Learned estimates of DFT results for materials that may not exist (not simulated directly)

When K2CaTlZn2Br11 in P-4 is calculated with ML-r²SCAN+rVV10 shifted to the HSE06 gap, the efficiency of an ideal solar cell 0.5 μm thick by direct absorption is 12.7 %. We ran ML-r²SCAN on TbCo11P in C2/m and found that its unscreened plasma energy of free electrons is 3.46 eV. We ran ML-r²SCAN+rVV10 on Rb2Te(111) (Fm-3m) grown on BaPdS2(110) (Cmcm) and found that its interface dipole is -0.74 eV. We ran ML-r²SCAN+rVV10 with HSE06 band edges on a Ba3As14(010) (P21/c)/NiCl2(0001) (R-3m) junction and found that its conduction offset (film less substrate) is -0.17 eV. When Zn8Al15VO32 in R-3m (for T = 300 K) is calculated with ML-r²SCAN, the tunnelling percent of conductivity is 4.7. We ran ML-r²SCAN on Mg2Zr2Ti3FeSn3 in P4mm and found that its resistivity times mean free path along best axis is 22.5 ×10⁻¹⁶ Ω m². We ran ML-r²SCAN+U on CrMo5O12 in C2 and found that its hole density of states mass is 3.9 m_e. We ran ML-HSE06 on Ba2Cu3O5 in Cmmm and found that its refractive index is 2.21. When Ba2PrSb3MoPd3Pt4 in P4mm is calculated with ML-r²SCAN+rVV10, the least unscreened plasma energy over polarisations is 1.45 eV. We ran ML-r²SCAN+rVV10 on Ta2C(0001) (P-3m1) grown on CoSi2(111) (Fm-3m) and found that its contact potential is -0.15 eV. When Ba3TePbSe8S3 in Pmn21 is calculated with ML-r²SCAN+rVV10, the isochoric specific heat at 298 K is 0.258 J/(g K). When NaTl2Fe4Br6Cl10 in C2/m is calculated with ML-r²SCAN+U+rVV10, the distance to the next valence band of its spin is 0.140 eV. When GeZn2O4F2 in Pnma is calculated with ML-r²SCAN+U, the predicted gap slope with log volume is -2.62 eV. We ran ML-r²SCAN+rVV10 on Ca3Si3Hg4Se8S5 in I4/mcm and found that its vibrational free energy (200 K) is 2.5 meV/atom. We ran ML-r²SCAN on In13Se3 in Amm2 and found that its cohesive energy with spin-orbit coupling is 2.49 eV/atom. When ThSc5N5 in C2/m is calculated with ML-r²SCAN, the density is 5.88 g/cm³. When AuTi2Mo in P4/mmm is calculated with ML-r²SCAN, the interband ε2 (1.25 eV) is 25.4. We ran ML-r²SCAN+U shifted to the HSE06 gap on Rb2KMnF6 in P21 and found that its onset of direct absorption at 10 per μm is 7.41 eV. When GeTaTe2 in P63/mmc is calculated with ML-r²SCAN, the colour CIELAB (L*) is 70.8. When Y6Ba5Sn in P4/mnc is calculated with ML-r²SCAN, the permittivity at 633 nm (ε2) is 12.8. We ran ML-r²SCAN+rVV10 on TlBr2 in I4/mmm and found that its elastic constant (C12) is 12 GPa. We ran ML-r²SCAN+rVV10 on Ca2ZnSe3 in P63/mmc (at 300 K) and found that its median lifetime (heat carriers) is 7.9 ps. We ran ML-r²SCAN on MgZn7 in Fm-3m and found that its interband ε2 (0.75 eV) is 85. When Be2GeTe4 in I-42m is calculated with ML-r²SCAN, the electron polaron mass is 0.378 m_e.